Surrogate-model predictions

With ML-predicted r2SCAN+rVV10, we obtain for the cubic LaSn3(100)/tetragonal Ba2SnO4(001) interface (remark: this method failed a lab check: work of separation) a work of interfacial separation of 0.7 J m⁻².

With ML-predicted r2SCAN+rVV10, we obtain for the hexagonal Pt2Si3(0001)/SiO2(001) (P4_12_12) interface (remark: this method failed a lab check: work of separation) a work of interfacial separation of 2 J m⁻².

Calculations on the tetragonal Ti5Te4(100)/hexagonal HfB2(11-20) interface with ML-predicted r2SCAN+rVV10 yield a work of interfacial separation of 1.2 J m⁻².

Calculations on the cubic CsPbCl3(100)/orthorhombic CaTiO3(010) interface with ML-predicted r2SCAN+rVV10 yield a work of interfacial separation of 0.9 J m⁻².

With ML-predicted r2SCAN+rVV10, we obtain for the orthorhombic Ag2SO4(001)/rhombohedral NaBiO3(0001) interface a work of interfacial separation of 0.6 J m⁻².

Calculations on the hexagonal NiSb(10-10)/cubic PrH2(111) interface with ML-predicted r2SCAN+rVV10 yield a work of interfacial separation of 1.4 J m⁻².

Calculations on the cubic HfB12(110)/tetragonal ZrSiSe(001) interface with ML-predicted r2SCAN+rVV10 yield a work of interfacial separation of 1.1 J m⁻².

Calculations on the rhombohedral PdCoO2(01-15)/rhombohedral ZnGeO3(0001) interface with ML-predicted r2SCAN+rVV10 (remark: this method failed a lab check: work of separation) yield a work of interfacial separation of 1.2 J m⁻².

With ML-predicted r2SCAN+rVV10, we obtain for the 3C-Ag(100)/cubic PtP2(100) interface (remark: this method failed a lab check: work of separation) a work of interfacial separation of 2 J m⁻².

Calculations on P21/m Bi2In4S9(001) on R-3m SmSI(0001) with ML-predicted r2SCAN+rVV10 yield a work of interfacial separation of 0.2 J m⁻².

With ML-predicted r2SCAN+rVV10, we obtain for P63/mmc V2AlC(0001) on R-3m LiPb(10-11) a work of interfacial separation of 2.8 J m⁻².

With ML-predicted r2SCAN+rVV10, we obtain for the tetragonal CoGa3(100)/cubic TaC(100) interface a work of interfacial separation of 1.8 J m⁻².